Rough figures, taken from calculations and perturbed at random

c-Si, Au on Si's site next to interstitial H
functional: approximate HSE06
binding energy, neutral complex from neutral partners: 1.77 eV

α-Al2O3, complex of zinc in place of one aluminum atom and interstitial copper
functional: approximate HSE06
remark: Zn_Al–Cu_i(+2) can rearrange into a lower defect; Zn_Al–Cu_i can rearrange into a lower defect
equilibrium binding energy at the valence band's top: -0.3 eV

monoclinic HfO2, S in place of one O atom next to Si at a Hf site
functional: approximate HSE06
remark: some electrons of S_O–Si_Hf(-2) may be the host's own; some electrons of Si_Hf(-2) may be the host's own; a level of S_O–Si_Hf may be missing
energy released by the reaction S_O(0) + Si_Hf(-2) → S_O–Si_Hf(-2): 0.79 eV

α-GaN, single P atom replacing N next to As at a site normally held by N
functional: approximate HSE06
defect-pair binding energy for As_N(0) + P_N(0) → As_N–P_N(0): 0.25 eV

w-AlN, Li in place of one Al atom paired with a H_i interstitial
functional: approximate HSE06
binding energy of the neutral pair: 5.18 eV

zinc-blende GaAs, Mg_Ga substitutional defect immediately neighbouring As on the Ga sublattice
functional: approximate HSE06
energy lowering upon pairing, As_Ga(+2) + Mg_Ga(-1) → As_Ga–Mg_Ga(+1): 0.65 eV

α-quartz SiO2 (space group P3221), carbon at an oxygen site next to an extra, interstitial copper atom
functional: approximate HSE06
binding energy, neutral complex from neutral partners: 5.01 eV